formula, space group, functional, result
Tb3Y9Fe6Bi, P-4m2, ML-r2SCAN meta-GGA, root mean square (RMS) electron velocity on the Fermi surface 2.01 ×10⁵ m/s
Au2Mo, P2/m, ML-r2SCAN meta-GGA, modulus of elasticity 119 GPa
CuRhNbTa, Pmmm, ML-r2SCAN meta-GGA, reflectivity at 633 nm 66.6 %
Ga2InBe3Sb5P4, P-1, ML-r2SCAN+rVV10 and r2SCAN, αh 0.138
Gd4La9Sr3, R-3m, ML-r2SCAN meta-GGA, (ρλ)_max (worst transport axis) 53 ×10⁻¹⁶ Ω m²
SVFe2, P4/mmm, ML-r2SCAN meta-GGA, imaginary part of the interband dielectric function at 1.5 eV 28.0
Co2Cr4HfSe3S7, C2, ML-r2SCAN+U and HSE06, elastic modulus c13 47 GPa
Ca2LaSb3Pd9, Imma, ML-r2SCAN meta-GGA, reflectivity at 633 nm 53.4 %
"interface of In0.3125Ga0.6875As0.3125Sb0.6875 with In0.6875Ga0.3125As0.4375Sb0.5625, coherently strained to (001)-oriented GaSb", -, ML-HSE06+SOC, predicted bandgap of In0.6875Ga0.3125As0.4375Sb0.5625 0.155 eV
Nb7Ti, R-3m, ML-r2SCAN meta-GGA, colour parameter L* 77.4
IrInZrCa8, Fdd2, ML-r2SCAN meta-GGA, elastic modulus c44 16.6 GPa
ZnGe(SO4)3, R3c, ML-r2SCAN meta-GGA, max. thickness-mode k² 0.62 %